Formula	Functional	Remark	Estimated Tauc band gap [eV]
non-crystalline AlHfSiBO$_{x}$N$_{y}$ (Al:Hf:Si:B = 47:35:9:9, O:N = 66:34)	ML-r²SCAN with HSE06's shift	a learned potential made the glass; this method failed a lab check	4.21
non-crystalline Al$_{0.71}$Hf$_{0.21}$Nb$_{0.08}$O$_{1.685}$	ML-r²SCAN with HSE06's shift	a learned potential made the glass; this method failed a lab check	4.55
non-crystalline Zr$_{0.53}$Si$_{0.47}$O$_{2}$	ML-r²SCAN with HSE06's shift	a learned potential made the glass; this method failed a lab check	5.50
amorphous Fe62Ti15Sr12Si11 oxide	ML-r²SCAN with HSE06's shift	a learned potential made the glass; this method failed a lab check	4.12
non-crystalline Al$_{0.76}$Sc$_{0.24}$O$_{1.5}$	ML-r²SCAN with HSE06's shift	a learned potential made the glass; this method failed a lab check	5.91
non-crystalline Zr$_{0.43}$Ta$_{0.34}$Ti$_{0.13}$Ba$_{0.1}$O$_{2.07}$	ML-r²SCAN with HSE06's shift	a learned potential made the glass; this method failed a lab check	4.59
non-crystalline Zr$_{0.35}$Bi$_{0.31}$Ta$_{0.24}$Hf$_{0.1}$O$_{1.965}$	ML-r²SCAN with HSE06's shift	a learned potential made the glass; this method failed a lab check	4.07
non-crystalline GeAlHfO$_{x}$N$_{y}$ (Ge:Al:Hf = 67:22:11, O:N = 64:36)	ML-r²SCAN with HSE06's shift	a learned potential made the glass; this method failed a lab check	3.73
amorphous Ti39S23Te38	ML-r²SCAN with HSE06's shift	a learned potential made the glass; this method failed a lab check	1.49
non-crystalline HfZrAlYO$_{x}$N$_{y}$ (Hf:Zr:Al:Y = 54:22:19:5, O:N = 54:46)	ML-r²SCAN with HSE06's shift	a learned potential made the glass; this method failed a lab check	3.33
amorphous Al64Hf23Zr13 oxide	ML-r²SCAN with HSE06's shift	a learned potential made the glass; this method failed a lab check	5.62
a-In$_{0.66}$Y$_{0.17}$Ge$_{0.17}$	ML-r²SCAN with HSE06's shift	a learned potential made the glass; this method failed a lab check	1.27